amorphous Ta0.54Zr0.41Sr0.05O2.22 was studied in ML-r2SCAN+rVV10 (remark: a learned potential made the glass), where its density equals 6.82 g/cm³.
Within ML-DFT (r2SCAN), amorphous Ni72B16Ta12 (remark: a learned potential made the glass) is found to have a density of 10.29 g/cm³.
amorphous Ag43W4S47Se6 was studied in ML-r2SCAN+rVV10 (remark: a learned potential made the glass), where its density equals 5.99 g/cm³.
amorphous Si68Se32 oxide was studied in ML-r2SCAN+rVV10 (remark: a learned potential made the glass), where its density equals 2.88 g/cm³.